Surrogate-model predictions

Calculations on a complex of substitutional B on the Zr sublattice and Ge on the Zr site in monoclinic ZrO2 with estimated HSE06 yield a binding energy of the pair in charge state +1 of 0.8 eV.
With ML-estimated HSE06, we obtain for an interstitial Co atom next to Ti occupying one Hf site in baddeleyite-type HfO2 a fixed-charge binding energy for Ti_Hf(-1) + Co_i(-1) → Ti_Hf–Co_i(-2) of 0.42 eV.